Values estimated by a neural network for known or invented materials (not calculations).

| Formula | Space group | Functional | Distance to the next valence band of its spin [eV] |
|---|---|---|---|
| NpO2 | Fm-3m | ML-r2SCAN | 0.03 |
| ThEuF6 | Cmme | ML-r2SCAN | 0.00 |
| Sn2NpTlCl8 | P-1 | ML-r2SCAN+rVV10 | 0.06 |
| MnCs4SbCl12 | P4/mmm | ML-r2SCAN+U+rVV10 | 0.81 |
| C14H14NiN2O6 | P-1 | ML-r2SCAN+rVV10 | 0.21 |
| CuBi2GeO6 | P21/c | ML-r2SCAN | 0.00 |
| W3Co4Zn3Mg6O24 | P-1 | ML-r2SCAN+U | 0.02 |
| CaCrF4 | I4/mcm | ML-r2SCAN+U | 0.00 |